Predictions of a model fitted to DFT (not first-principles results)

ML-r2SCAN meta-GGA gives the iridium strontium arsenide IrSr14As (No. 123) an energy of formation of -0.2 eV/atom.
ML-HSE06 hybrid DFT gives amorphous Ge0.23As0.18Te0.59 (remark: a learned potential made the glass) an estimated gap without tail states of 1.3 eV.